Estimates for ideal, clean interfaces

Calculations on Cu3Sn(021) (Pmmn)/Nb3B2(111) (P4/mbm) with ML-estimated r2SCAN+rVV10 yield a work of separation of 3.72 J/m^2. With ML-estimated r2SCAN+rVV10, we obtain for CuTe(001) (Pmmn)/HfB2(10-11) (P6/mmm) a work of separation of 0.87 J/m^2. Calculations on FeSe2(001) (Pnnm)/CdAs2(110) (I4_122) with ML-estimated r2SCAN+rVV10 yield a work of separation of 0.92 J/m^2. With ML-estimated r2SCAN+rVV10, we obtain for TaNi2(001) (I4/mmm)/BiTi8O7(010) (Cmmm) a work of separation of 2.89 J/m^2. Calculations on Ibam SiS2(010) on P4/nmm NdSF(001) with ML-estimated r2SCAN+rVV10 yield a work of separation of 0.34 J/m^2. With ML-estimated r2SCAN+rVV10, we obtain for Ni3N(10-11) (P6_322)/PaN(111) (Fm-3m) a work of separation of 4.72 J/m^2. With ML-estimated r2SCAN+rVV10, we obtain for ErAs(100) (Fm-3m)/RuS2(100) (Pa-3) (remark: this method failed a lab check: work of separation) a work of separation of 1.54 J/m^2. With ML-estimated r2SCAN+rVV10, we obtain for ZnF2(110) (P4_2/mnm)/Ca3SiO(100) (Pnma) a work of separation of 1.74 J/m^2. Calculations on NbB2(0001) (P6/mmm)/YSi2(001) (I4_1/amd) with ML-estimated r2SCAN+rVV10 yield a work of separation of 4.35 J/m^2. Calculations on SiS2(110) (Ibam)/BaO2(001) (I4/mmm) with ML-estimated r2SCAN+rVV10 yield a work of separation of 0.23 J/m^2. With ML-estimated r2SCAN+rVV10, we obtain for Ir(110) (Fm-3m)/Rb2P3(001) (Fmmm) (remark: this method failed a lab check: work of separation) a work of separation of 0.78 J/m^2. With ML-estimated r2SCAN+rVV10, we obtain for P63/mmc Ru(10-10) on Fdd2 Y3Ge5(001) a work of separation of 4.03 J/m^2.